Learned estimates of DFT results for materials that may not exist (not calculations):

FrMgBr3 in P63/mmc; ML-r2SCAN+rVV10; hole mass (along c) 1.80 m_e
Br4 O1 U1 in I4/m; ML-r2SCAN+rVV10; hole mass (along c) 1.26 m_e
Li6 S12 Si1 Sn2 Sr3 in Fmm2; ML-r2SCAN+rVV10; hole mass (along c) 2.17 m_e
Br2 Co3 I6 Mn1 in P-3m1; ML-r2SCAN+U+rVV10; hole mass (along c) 4.9 m_e
O6 S1 Y2 in P321; ML-r2SCAN; hole mass (along c) 4.8 m_e
MgRu2Se5 in Pca21; ML-r2SCAN+rVV10; hole mass (along c) 2.25 m_e
Bi1 Ge1 O5 Y1 in Pbca; ML-r2SCAN; hole mass (along c) 5.8 m_e
F6 Mn1 Ni1 Pd1 in P21; ML-r2SCAN+U; hole mass (along c) 5.6 m_e
F8 Ga2 Mn1 in I41cd; ML-r2SCAN+U; hole mass (along c) 11.1 m_e
Bi1 Cr2 Li3 O12 Pd3 in Imma; ML-r2SCAN+U; hole mass (along c) 5.0 m_e
Cs2 Fe2 Na4 O5 in P42/mnm; ML-r2SCAN+U; hole mass (along c) 11.3 m_e
calcium pyrovanadate in Cmcm; ML-r2SCAN; hole mass (along c) 4.0 m_e